Estimated by a model fitted to DFT

tetragonal MnPd(001)/cubic ZrRh₃(100) interface
functional: ML-r2SCAN+rVV10
work of separation: 5.38 J/m²

L10 NbIr(101)/TiO₂(110) (P4₂/mnm) interface
functional: ML-r2SCAN+rVV10
remark: this method failed a lab check: work of separation
work of separation: 2.27 J/m²

R-3m CaCN2(01-12) on Cmcm Gd3NbO7(100)
functional: ML-r2SCAN+rVV10
work of separation: 1.05 J/m²

hexagonal Ru₇B₃(0001)/orthorhombic Cu₂GeTe₃(101) interface
functional: ML-r2SCAN+rVV10
work of separation: 3.08 J/m²

tetragonal AgInS₂(110)/cubic Ag₂O(110) interface
functional: ML-r2SCAN+rVV10
work of separation: 1.24 J/m²

I41/amd MoB(001) on Fd-3m MgCu2(100)
functional: ML-r2SCAN+rVV10
work of separation: 3.19 J/m²

B2 ErMg(111)/tetragonal TiH₂(101) interface
functional: ML-r2SCAN+rVV10
work of separation: 2.09 J/m²

orthorhombic YSi(010)/tetragonal Ta₂Se(001) interface
functional: ML-r2SCAN+rVV10
work of separation: 1.23 J/m²

Ir(001) on WO2(111) (tugarinovite structure)
functional: ML-r2SCAN+rVV10
remark: this method has passed no lab check, and failed one on pairs that react
work of separation: 2.45 J/m²

F-43m SiC(110) on Pmn21 Ag3PSe4(010)
functional: ML-r2SCAN+rVV10
work of separation: 1.25 J/m²

cubic BaSnO₃(110)/cubic CaSe(100) interface
functional: ML-r2SCAN+rVV10
work of separation: 0.78 J/m²

hexagonal Zr₅Si₃(101̄0)/orthorhombic CoB(210) interface
functional: ML-r2SCAN+rVV10
work of separation: 4.04 J/m²